At the ML-DFT-r2SCAN level, TiNbTaCo (F-43m) shows an E<sub>f</sub> of -0.07 eV/atom.
According to ML-DFT-r2SCAN, Zn12GaAl3 (P4/mmm) has an E<sub>f</sub> of 0.04 eV/atom.
According to ML-HSE06+D3, ZnSnC8O8N12H20Cl4 (P-1) has an E<sub>f</sub> of -0.60 eV/atom.
At the ML-r2SCAN+rVV10 level, RaSr<sub>4</sub>Se<sub>5</sub> (C2/m, no. 12) shows an E<sub>f</sub> of -2.34 eV/atom.